# Output of a DFT surrogate for known or invented materials

Calculations on scandium at the arsenic position in Ba3Si2As4 (C2/c) with ML-r2SCAN+rVV10 with HSE06 band edges (remark: further charges may be stable) yield a transition level above valence band (+1/0) of 0.77 eV.

Calculations on CdTa on amorphous HfO2 with 2 O/nm² between them with ML-r2SCAN (remark: a learned potential made the glass) yield a unrelaxed work of separation of 2.03 J/m².

With ML-r2SCAN, we obtain for GaSi2 (P4_32_12) a shear modulus of 53 GPa.

Calculations on yttrium at the titanium position in cation-ordered orthorhombic TiZnN2 with an ML model of the study of a defect (r2SCAN, against HSE06's band edges) (remark: further charges may be stable) yield a defect's formation energy in mid-gap, under the growth that favours it of 1.91 eV.

Calculations on MgGe2O5 (Pmma) (temperature: 300) with ML-r2SCAN yield a mean lattice thermal conductivity with one isotope of each element at 300 K by the Boltzmann equation in r2SCAN of 13.9 W/(m K).

With ML-r2SCAN, we obtain for In15CdO24 (P-1) a formation energy of -1.76 eV per atom.

Calculations on the neutral niobium vacancy in AuNb14S2 (R-3) (under niobium-rich conditions) with ML-r2SCAN yield a formation energy of 2.01 eV.

Calculations on melt-quenched amorphous SiTaOxNy (Si:Ta = 91:9, O:N = 6:94) with ML-r2SCAN with HSE06's shift (remark: a learned potential made the glass; this method failed a lab check) yield a predicted Tauc gap of 3.62 eV.

Calculations on hafnium at the aluminum position in Al2CaBa2P4 (C2/m) with ML-r2SCAN+rVV10 with HSE06 band edges (remark: further charges may be stable) yield a transition level above valence band (+1/0) of 0.96 eV.

Calculations on InGaAs2 covered by a-Al0.5B0.5Se0.6N0.6 with ML-r2SCAN with hybrid band edges (remark: a learned potential made the glass; this method failed a lab check) yield an electron barrier of 2.73 eV.

Calculations on a (0 1 0)-oriented surface of Fe2GaAu (Cc) with ML-r2SCAN+rVV10 yield a surface energy of 1.60 J/m².

Calculations on the Si0.0625Ge0.9375/Si0.03125Ge0.96875 heterojunction, coherently strained to (001)-oriented GaAs with ML-HSE06+SOC (remark: this method failed a lab check) yield an electron barrier from the first layer into the second of 0.00 eV.